Surrogate-model predictions

Crystal & Space group & Case & Functional & Result \\
\hline
GaN (gallium nitride) & - & yttrium-manganese pair ($\mathrm{Y_{Ga}}$–$\mathrm{Mn_{i}}$) & surrogate HSE06 & complex binding energy (($\mathrm{Y_{Ga}}$–$\mathrm{Mn_{i}}$)[3+] from $\mathrm{Y_{Ga}}$[0] + $\mathrm{Mn_{i}}$[3+], energy cost of separating the pair) 0.23 eV \\
2H-tungsten diselenide & - & bromine-cobalt pair ($\mathrm{Br_{Se}}$–$\mathrm{Co_{i}}$) & estimated HSE06 & complex binding energy (($\mathrm{Br_{Se}}$–$\mathrm{Co_{i}}$)[0] from $\mathrm{Br_{Se}}$[1+] + $\mathrm{Co_{i}}$[0] + e⁻, energy cost of separating the pair) 0.05 eV \\
monoclinic hafnium oxide & P2$_{1}$/c, no. 14 & aluminum-nickel pair ($\mathrm{Al_{Hf}}$–$\mathrm{Ni_{i}}$) & surrogate HSE06 & complex binding energy (neutral pair from neutral constituents, energy cost of separating the pair) 3.66 eV \\
β-Ga2O3 & C2/m & Cl on O's site next to Li on Ga's site & ML-predicted HSE06 & complex binding energy (($\mathrm{Cl_{O}}$–$\mathrm{Li_{Ga}}$)[1-] from $\mathrm{Cl_{O}}$[1+] + $\mathrm{Li_{Ga}}$[2-], energy cost of separating the pair) 1.67 eV \\
monoclinic zirconia & P2$_{1}$/c, no. 14 & copper-scandium pair ($\mathrm{Cu_{Zr}}$–$\mathrm{Sc_{Zr}}$) & estimated HSE06 & complex binding energy (n-type limit, E$_{F}$ = E$_{c}$, energy cost of separating the pair) -0.37 eV \\
θ-Al2O3 & C2/m & F on O's site next to K on Al's site & ML-predicted HSE06 & complex binding energy (($\mathrm{F_{O}}$–$\mathrm{K_{Al}}$)[2+] from $\mathrm{F_{O}}$[1+] + $\mathrm{K_{Al}}$[1+], energy cost of separating the pair) 0.76 eV \\
bixbyite indium oxide & - & chromium-nitrogen pair ($\mathrm{Cr_{i}}$–$\mathrm{N_{i}}$) & estimated HSE06 & complex binding energy (($\mathrm{Cr_{i}}$–$\mathrm{N_{i}}$)[3+] from $\mathrm{Cr_{i}}$[2+] + $\mathrm{N_{i}}$[1+], energy cost of separating the pair) 0.22 eV \\
BN & F-43m & Fe on B's site next to Ge on B's site & ML-HSE06 & complex binding energy (($\mathrm{Fe_{B}}$–$\mathrm{Ge_{B}}$)[0] from $\mathrm{Fe_{B}}$[1-] + $\mathrm{Ge_{B}}$[1+], energy cost of separating the pair) 0.92 eV \\
rutile titanium dioxide & - & fluorine-sodium pair ($\mathrm{F_{O}}$–$\mathrm{Na_{Ti}}$) & surrogate HSE06 & complex binding energy (($\mathrm{F_{O}}$–$\mathrm{Na_{Ti}}$)[0] from $\mathrm{F_{O}}$[1+] + $\mathrm{Na_{Ti}}$[1-], energy cost of separating the pair) 0.43 eV \\
MgO (magnesium oxide) & - & scandium-potassium pair ($\mathrm{Sc_{Mg}}$–$\mathrm{K_{i}}$) & estimated HSE06 & complex binding energy (neutral pair from neutral constituents, energy cost of separating the pair) 0.52 eV \\
zinc-blende InP & F-43m & Mn on In's site next to Nb on In's site & ML-estimated HSE06 & complex binding energy (($\mathrm{Mn_{In}}$–$\mathrm{Nb_{In}}$)[0] from $\mathrm{Mn_{In}}$[1-] + $\mathrm{Nb_{In}}$[1+], energy cost of separating the pair) 0.48 eV \\
Ge (germanium) & - & indium-copper pair ($\mathrm{In_{Ge}}$–$\mathrm{Cu_{i}}$) & ML-estimated HSE06 & complex binding energy (neutral pair from neutral constituents, energy cost of separating the pair) 1.12 eV \\
zinc-blende GaAs & F-43m & As on Ga's site next to a vacancy of As & surrogate HSE06 & complex binding energy (n-type limit, E$_{F}$ = E$_{c}$, energy cost of separating the pair) 1.39 eV \\
4H-SiC & P63mc & interstitial C next to interstitial Mn & ML-estimated HSE06 & complex binding energy (n-type limit, E$_{F}$ = E$_{c}$, energy cost of separating the pair) 2.41 eV \\
diamond cubic Si & Fd-3m & Au on Si's site next to Au on Si's site & ML-HSE06 & complex binding energy (neutral pair from neutral constituents, energy cost of separating the pair) 1.57 eV \\
molybdenite (molybdenum disulfide) & P6$_{3}$/mmc, no. 194 & carbon-lutetium pair ($\mathrm{C_{S}}$–$\mathrm{Lu_{Mo}}$) & ML-predicted HSE06 & complex binding energy (($\mathrm{C_{S}}$–$\mathrm{Lu_{Mo}}$)[1-] from $\mathrm{C_{S}}$[0] + $\mathrm{Lu_{Mo}}$[1-], energy cost of separating the pair) 0.29 eV \\
AlN (aluminum nitride) & - & germanium-indium pair ($\mathrm{Ge_{Al}}$–$\mathrm{In_{Al}}$) & ML-HSE06 & complex binding energy (neutral pair from neutral constituents, energy cost of separating the pair) 0.12 eV \\
C (carbon) & Fd-3m, no. 227 & defect pair of sulfur on a lattice site and vanadium on a lattice site & ML-HSE06 & complex binding energy (neutral pair from neutral constituents, energy cost of separating the pair) 2.24 eV \\
α-quartz silica & - & beryllium-sodium pair ($\mathrm{Be_{Si}}$–$\mathrm{Na_{i}}$) & estimated HSE06 & complex binding energy (neutral pair from neutral constituents, energy cost of separating the pair) 7.16 eV \\
zircon-type ZrSiO$_{4}$ & - & indium-tantalum pair ($\mathrm{In_{Si}}$–$\mathrm{Ta_{Zr}}$) & estimated HSE06 & complex binding energy (($\mathrm{In_{Si}}$–$\mathrm{Ta_{Zr}}$)[0] from $\mathrm{In_{Si}}$[1-] + $\mathrm{Ta_{Zr}}$[1+], energy cost of separating the pair) 0.53 eV \\
beta-silicon nitride & - & boron-zinc pair ($\mathrm{B_{Si}}$–$\mathrm{Zn_{Si}}$) & ML-estimated HSE06 & complex binding energy (($\mathrm{B_{Si}}$–$\mathrm{Zn_{Si}}$)[2-] from $\mathrm{B_{Si}}$[1-] + $\mathrm{Zn_{Si}}$[1-], energy cost of separating the pair) -0.03 eV \\
ZnTe (zinc telluride) & - & carbon-sodium pair ($\mathrm{C_{Zn}}$–$\mathrm{Na_{Zn}}$) & ML-HSE06 & complex binding energy (E$_{F}$ = E$_{v}$ + E$_{g}$/2, energy cost of separating the pair) 0.48 eV \\
HfZrO4 & Pc & Re on Zr's site next to interstitial Cu, an ordered alloy & ML-predicted HSE06 & complex binding energy (($\mathrm{Re_{Zr}}$–$\mathrm{Cu_{i}}$)[3+] from $\mathrm{Re_{Zr}}$[2+] + $\mathrm{Cu_{i}}$[1+], energy cost of separating the pair) 0.09 eV \\
zinc-blende GaP & F-43m & As on Ga's site next to Sr on Ga's site & surrogate HSE06 & complex binding energy (neutral pair from neutral constituents, energy cost of separating the pair) 1.64 eV \\